A fitted model's guesses for known or invented materials (not calculations):

Task: estimate the ML-r2SCAN result for orthorhombic CuCd2AsS4 in Pmn21.
Answer: cell volume per atom 22 Å^3/atom

Task: estimate the ML-r2SCAN+rVV10 result for 98HfO2–2La2O3 glass (mol%) (remark: a learned potential made the glass).
Answer: average cation coordination 6.5

Task: estimate the ML-r2SCAN result for trigonal Zr12Al3Cu5Ir3Pd in P-3m1.
Answer: elastic anisotropy index Aᵁ 0.6

Task: estimate the ML-HSE06 result for a monoclinic Ba6O5Se(30-1) slab in C2/m (from the bulk band edges).
Answer: E_vac − E_CBM 0.8 eV

Task: estimate the ML-r2SCAN+U shifted to the HSE06 gap result for rhombohedral Mn3SnMo4Au8S18O6 in R-3.
Answer: refractive index for 589 nm light polarised normal to the c axis 3.3

Q: What does ML-r2SCAN give for Ba2Pd4IrGe3 in P-4m2?
A: The ρλ product along the best axis is 11 ×10⁻¹⁶ Ω m².

Q: What does ML-r2SCAN give for ZrAu4Ga3 in R-3m?
A: The −ε1/ε2 at 633 nm is 0.3.

Task: estimate the ML-r2SCAN+rVV10 result for tetragonal CaSr2Br6 in I-4m2.
Answer: mh (∥ ab) 1.8 m0